Read every value below as a machine-learned estimate of what the stated method would give, not as a calculation or measurement. Some random noise has been added.

Method: ML-predicted r2SCAN; property: segregation energy (negative when the best interface site is more stable than a site inside the semiconductor); structure: substitutional N on the Si site placed at the Pd2Ge-on-SiGe(001) interface (remark: an idealized interface); value: about -1.8 eV.
In this work, the dopant segregation energy for In on the Si sublattice placed at the ScRh (relaxed from COD 2310892)-on-Si(001) interface (remark: an idealized interface) at the ML-predicted r2SCAN level is about -1.19 eV.
For the Mg-on-Si substitution in the interfacial region of Nb/Si(001) (remark: an idealized interface), ML-predicted r2SCAN gives the interface segregation energy (lowest-energy interface site minus semiconductor bulk site) as -2.36 eV.
For reference, the ML-predicted r2SCAN bulk-to-interface segregation energy for the C_i defect at the buried interface of Lu5Si3-covered Si(001) (remark: an idealized interface) is about -2.0 eV.
The short answer is that the ML-predicted r2SCAN energy of segregation (dopant at the optimal interface site minus dopant in the semiconductor) for interstitial Mn where Ga meets Si(110) (remark: an idealized interface) is -2.2 eV.
Question: For an interface between amorphous In0.9P0.1O1.6 and Si(001) containing the Al interstitial (remark: an idealized interface; a learned potential made the glass), what is the solute segregation energy (energy with the dopant at its preferred interface site less that with it in the semiconductor) in ML-predicted r2SCAN? Answer: -6.44 eV.
Within ML-predicted r2SCAN, the bulk-to-interface segregation energy for P on a host lattice site located at the Si(111)/ScSi (CrB type) boundary (remark: an idealized interface) comes to -0.90 eV.
Going by ML-predicted r2SCAN, the interface segregation energy (lowest-energy interface site minus semiconductor bulk site) for one Nb atom in an interstitial position placed at the SrSi-on-SiGe(110) interface (remark: an idealized interface) should be -1.8 eV.
The value we adopt for the ML-predicted r2SCAN segregation energy per atom (most stable interface position minus a position inside the semiconductor) of a single B atom replacing Ge where VRh3 meets Ge(001) (remark: an idealized interface) is about -0.49 eV.
For Bi occupying one Ge site where In (body-centred tetragonal) meets Ge(110) (remark: an idealized interface), ML-predicted r2SCAN gives the segregation energy (negative when the best interface site is more stable than a site inside the semiconductor) as -1.6 eV.
In ML-predicted r2SCAN, the interfacial dopant segregation energy associated with B occupying one Si site located at the Si(001)/YRh2 (relaxed from COD 1537870) boundary (remark: an idealized interface) is -0.75 eV.
We consider S at a site normally held by Ge sitting between the TaRh3 film and the Ge(110) surface (remark: an idealized interface), for which the ML-predicted r2SCAN segregation energy (minimum dopant energy over interface sites minus its energy within the semiconductor) is -3.1 eV.
Here the best-site segregation energy (interface minus semiconductor interior) for La on Si(111) with Fe at an interstitial site at the interface (remark: an idealized interface) is given by ML-predicted r2SCAN as about -1.8 eV.
Entry for Be on the Ge sublattice at the interface of Ge(001) with an overlayer of Nb (remark: an idealized interface): ML-predicted r2SCAN interface segregation energy (referenced to the dopant inside the semiconductor, negative if the best interface site attracts it) = -0.5 eV.
